{"compound": "Cu7MgMo2", "space_group": "Cmmm", "method": "ML-DFT-r2SCAN", "longitudinal sound velocity [km s⁻¹]": 5.18}
{"compound": "Ba12Ca3S17Sb4Se4", "space_group": "R-3m", "method": "ML-r2SCAN+rVV10", "longitudinal sound velocity [km s⁻¹]": 4.22}
{"compound": "Mg3B2N4", "space_group": "Ibam", "method": "ML-DFT-r2SCAN", "longitudinal sound velocity [km s⁻¹]": 8.36}
{"compound": "tin sesquiselenide", "space_group": "Cc", "method": "ML-r2SCAN+rVV10", "longitudinal sound velocity [km s⁻¹]": 2.30}
{"compound": "titanium(III) oxyfluoride", "space_group": "Pmmn", "method": "ML-r2SCAN+U+rVV10", "longitudinal sound velocity [km s⁻¹]": 6.87}
{"compound": "Sr8MgCr2", "space_group": "C2/m", "method": "ML-DFT-r2SCAN", "longitudinal sound velocity [km s⁻¹]": 3.00}
{"compound": "La4Bi3Se", "space_group": "I4/mmm", "method": "ML-r2SCAN+rVV10", "longitudinal sound velocity [km s⁻¹]": 3.64}
{"compound": "Al2GaF8", "space_group": "P-6m2", "method": "ML-r2SCAN+rVV10", "longitudinal sound velocity [km s⁻¹]": 6.92}
{"compound": "In7Rh32SiSm8", "space_group": "F-43m", "method": "ML-DFT-r2SCAN", "longitudinal sound velocity [km s⁻¹]": 4.77}
{"compound": "Cu2Hf3Pt", "space_group": "P-3m1", "method": "ML-DFT-r2SCAN", "longitudinal sound velocity [km s⁻¹]": 3.80}
{"compound": "BiIn7", "space_group": "Fm-3m", "method": "ML-DFT-r2SCAN", "longitudinal sound velocity [km s⁻¹]": 2.52}
{"compound": "MgP2Pt4", "space_group": "Fd-3m", "method": "ML-DFT-r2SCAN", "longitudinal sound velocity [km s⁻¹]": 4.26}
{"compound": "HNb3S9Sr2", "space_group": "P21/m", "method": "ML-r2SCAN+U", "longitudinal sound velocity [km s⁻¹]": 4.44}
{"compound": "CaFe2Na3O12P3", "space_group": "Cmcm", "method": "ML-r2SCAN+rVV10", "longitudinal sound velocity [km s⁻¹]": 6.67}
{"compound": "Ba5N5V", "space_group": "C2/m", "method": "ML-r2SCAN+rVV10", "longitudinal sound velocity [km s⁻¹]": 3.38}
{"compound": "Mg5MnO8", "space_group": "R-3m", "method": "ML-r2SCAN+U", "longitudinal sound velocity [km s⁻¹]": 8.48}